ML-r2SCAN predicts that Rb2Ge2O3 (I2_13) has a lower limit of lattice thermal conductivity of 0.57 W m⁻¹ K⁻¹.